Surrogate-model predictions

According to ML-estimated HSE06, a single Be atom replacing Zn next to a single O vacancy in InGaZnO4 [P2/m] (an ordered alloy) has a binding energy when E_F lies at the valence band's top of 0.21 eV. At the ML-HSE06 level, C occupying one Si site with one Si atom in an interstitial position as its nearest neighbour in diamond cubic Si [Fd-3m] shows a fixed-charge binding energy for C_Si(0) + Si_i(0) → C_Si–Si_i(0) of 1.39 eV. At the ML-estimated HSE06 level, the first-neighbour pair formed by a single Ta atom replacing Sn and Te at a site normally held by O in rutile SnO2 shows a binding energy (positive if they attract) (between neutral defects) of 0.16 eV. At the ML-predicted HSE06 level, one Te atom in place of a host P atom in the first coordination shell of substitutional Ag on the In site in zinc-blende InP shows a binding energy (positive if they attract) (between neutral defects) of 1.75 eV. At the estimated HSE06 level, one Ti atom in place of a host Zr atom next to the C interstitial in monoclinic ZrO2 [P21/c] shows a binding energy of the pair in charge state -3 of 0.08 eV. At the ML-predicted HSE06 level, Ge occupying one Zn site and substitutional In on the Zn site side by side in wurtzite ZnO shows a binding energy (positive if they attract) (Ge_Zn(+2) + In_Zn(+1) → Ge_Zn–In_Zn(+3)) of -0.9 eV. At the ML-predicted HSE06 level, Sb on the Al sublattice directly beside substitutional C on the Al site in α-Al2O3 shows a binding energy (Fermi level at mid-gap) of 0.9 eV. According to estimated HSE06, the S_O-Ni_i pair in HfO2 [Pca21] has a binding energy of the pair in charge state -4 of 0.63 eV. At the ML-estimated HSE06 level, the B_Ti-Zn_Ti pair in tetragonal SrTiO3 shows a binding energy (positive if they attract) (between neutral defects) of 0.73 eV. According to surrogate HSE06, an interstitial Cu atom directly beside one Li atom in an interstitial position in zinc-blende ZnTe has a complex binding energy for total charge 0 of 0.65 eV. According to ML-predicted HSE06, fluorine on the nitrogen site beside carbon replacing a boron atom in h-BN has a pair binding energy for a Fermi level at the valence band's top of -2.45 eV. According to surrogate HSE06, S on C's site next to Sc on C's site in diamond has a binding energy for S_C(0) + Sc_C(-1) → S_C–Sc_C(-1) of 1.18 eV. At the ML-HSE06 level, the 1NN complex of interstitial Ni with interstitial K in beta-Ga2O3 [C2/m] shows a complex binding energy, K_i(+1) + Ni_i(0) → K_i–Ni_i(+1) of 0.12 eV. At the estimated HSE06 level, a single N interstitial immediately neighbouring one F atom in an interstitial position in wurtzite GaN shows a fixed-charge binding energy for F_i(-1) + N_i(+1) → F_i–N_i(0) of 1.08 eV. At the surrogate HSE06 level, P on the Ca sublattice in the first coordination shell of the Cr_i defect in fluorite CaF2 shows a binding energy (positive if they attract) (Fermi level at the conduction band's bottom) of 1.95 eV. At the ML-estimated HSE06 level, the first-neighbour pair formed by one Sn atom in place of a host Ga atom and one P atom in place of a host As atom in zinc-blende GaAs shows a binding energy when E_F lies at the valence band's top of 0.01 eV.